Approximate values from a learned model for materials that may not exist (not simulated directly)

Within ML-r²SCAN, tetragonal thallium sodium lead fluoride Tl₂NaPbF₆ (space group I4̄2m, tetragonal) is found to have a formation energy of -2.3 eV atom⁻¹. Within ML-r2SCAN+rVV10, AgBi3Te5 (space group C2/m) (remark: without LO-TO splitting) is found to have a maximum zone-center phonon frequency (no LO-TO splitting) of 148 cm-1. the Si₀.₅Ge₀.₄₀₆₂₅Sn₀.₀₉₃₇₅/Cd₀.₅₆₂₅Zn₀.₄₃₇₅S heterojunction on a (110) Ge substrate was studied in ML-HSE06+SOC (remark: this method failed a lab check), where its valence-band offset (first layer minus the second layer) equals 1.9 eV. amorphous Si55Nb37Ti5Zr3 oxide was studied in ML-r2SCAN+rVV10 (remark: a learned potential made the glass), where its mass density equals 3.1 g cm⁻³.